These calculated values have been blurred a little, so none is exact

1. monoclinic zirconium oxide (space group P21/c), defect pair of substitutional La on the Zr site and substitutional N on the O site: approximate HSE06 (+/0) donor level below the conduction band 3.37 eV
2. alpha-quartz silicon dioxide (space group P3221), defect pair of substitutional Zr on the Si site and interstitial O: approximate HSE06 pairing energy for Fermi energy at mid-gap (positive if bound) 0.82 eV